Neural-network predictions for real and hypothetical materials (not simulated directly)

amorphous Ga96In4 oxide by ML-r2SCAN+rVV10 (remark: a learned potential made the glass) => elastic modulus (E) 118 GPa
RhP2 (P21/c), Zn on P's site, in the growth that favours it most by ML-r2SCAN with HSE06 band edges (remark: further charges may be stable) => formation energy for E_F in the middle of the band gap 1.51 eV
Hf2Ti4Nb6O27 (P212121) by ML-DFT-r2SCAN => static dielectric constant ε_0 42.8
4H-SiC(000-1) with a NbSn2 overlayer by ML-r2SCAN with HSE06 band edges (remark: this method failed a lab check) => n-SBH 2.01 eV
glassy 29.1La2O3-48.2SiO2-12.8Al2O3-9.9TiO2 (mol%) by ML-DFT-r2SCAN (remark: a learned potential made the glass) => formation energy per atom -3.35 eV per atom
Hf2Mn3Fe12Co2Sn (P-3m1) by ML-DFT-r2SCAN => estimated energy band gap 0.00 eV
V2MoF6 (P42/mnm), single V ↔ Mo site swap, charge: 0 by ML-r2SCAN+U => total energy change on exchanging the positions of two nearby atoms 1.42 eV
Imma Ca3GeO(121) on I41/a BaWO4(101), fit 2 by ML-r2SCAN+rVV10 with HSE06 band edges => valence band step from BaWO4 to Ca3GeO 5.89 eV